Estimated by a model fitted to DFT

crystal & symmetry & case & functional & migration barrier [eV] \\
\hline
4H-silicon carbide & - & vacancy-mediated arsenic diffusion on the carbon sublattice, 2- charge state & estimated hybrid DFT (HSE06) & 3.48 \\
zinc blende boron arsenide & - & diffusion of interstitial selenium, neutral charge state & ML-estimated hybrid DFT (HSE06) & 1.67 \\
WC-type tantalum nitride & - & vacancy-mediated lithium diffusion on the nitrogen sublattice & estimated DFT (r2SCAN) & 4.13 \\
GaAs & F-43m & vanadium migration by the interstitial mechanism, zinc-blende, charge 0 & ML-DFT (r2SCAN) & 1.15 \\
GaP (gallium phosphide) & - & diffusion of interstitial bromine, 1+ charge state & ML-predicted DFT (r2SCAN) & 1.24 \\
Si (silicon) & - & diffusion of interstitial yttrium, 1+ charge state & surrogate DFT (r2SCAN) & 1.66 \\
ordered zinc blende InGaAs₂ & - & diffusion of interstitial ruthenium, 2+ charge state & surrogate DFT (r2SCAN) & 0.88 \\
Y2O3 & Ia-3 & S migration by the vacancy mechanism, bixbyite, on O's site, paired with a vacancy of O, charge +2 & ML-predicted DFT (r2SCAN) & 1.88 \\
monoclinic zirconia & - & diffusion of interstitial nitrogen, 1+ charge state & surrogate hybrid DFT (HSE06) & 2.47 \\
β-gallium oxide & - & diffusion of interstitial silicon, neutral charge state & ML-DFT (r2SCAN) & 0.64 \\
ZnSe (zinc selenide) & - & diffusion of interstitial indium, 3+ charge state & ML-predicted DFT (r2SCAN) & 1.18 \\
ZnS & F-43m & Co migration by the interstitial mechanism, zinc-blende, charge +2 & surrogate DFT (r2SCAN) & 0.53 \\